Surrogate-model predictions for known or invented materials (not first-principles results):

Cs2Ni3S4 [Fmmm], at 300 K
functional: ML-r²SCAN
k_L (no isotope scattering): 3.4 W m⁻¹ K⁻¹

Mg2GaSbO6 [R3, rhombohedral], for T = 300 K
functional: ML-r²SCAN
k_L (no isotope scattering): 11.9 W m⁻¹ K⁻¹